| compound | space group | functional | remark | result |
|---|---|---|---|---|
| Ca₂CuGaO₃Se(101) surface | P4/nmm | ML-r2SCAN | - | ESS − EV (filled surface states) 0.56 eV |
| CoZn₁₃–AlGaSb₂(001) interface | - | ML-r²SCAN with HSE06 band edges | this method failed a lab check | p-SBH 0.37 eV |
| LaSi2N3Cl2 | R32 | ML-r²SCAN + SOC | - | coefficient α of the SOC-induced valence-band spin splitting 0.0814 eV Å |
| PbCo₆F₁₄ | R3̄ | ML-r2SCAN | - | maximum on-site magnetic moment 2.61 μB |
| La₄MgTe₅ | I4/m | ML-r2SCAN | - | lowest plasma frequency ωp 2.71 eV |
| Y₄Fe₂Co₃Au | P4/mmm | ML-r2SCAN | - | DFT+SOC formation energy -0.20 eV/atom |
| La₃TaO₄Se₂F₂ | Pnma | ML-r2SCAN | - | C66 52.4 GPa |
| La₆MgZn₃Cu₄Sb₈ | Pmmm | ML-r²SCAN+rVV10 | - | wavelength at the reflectance minimum 505 nm |
| HgY₂ | Pnma | ML-r2SCAN | - | cohesion energy 3.44 eV/atom |
| KRbMnTeSeS | P1̄ | ML-r²SCAN+rVV10 | - | estimated smallest direct band-gap energy Eg,dir 0.54 eV |
| LaTaIr | P4/nmm | ML-r2SCAN | - | elastic modulus (E) 91 GPa |
| SrCdPH | P4/nmm | ML-r2SCAN | - | in-plane (ab) hole effective mass 0.52 mₑ |